Estimates for ideal, clean interfaces

trigonal HfTe2 (0001) on top of tetragonal FePt (101) | ML-predicted r2SCAN+rVV10 | work of separation per unit area 0.9 J/m^2